# Estimates from a network trained on simulations for known or invented materials

When the Cu (111)–Mg2SiO4 (100) interface is calculated with ML-r²SCAN+rVV10 with HSE06 band edges, the n-SBH is 3.59 eV.

When Ba3Ca on amorphous SiO2 is calculated with ML-r2SCAN meta-GGA (remark: a learned potential made the glass), the work per unit area to separate the interface without relaxation is 3.11 J m-2.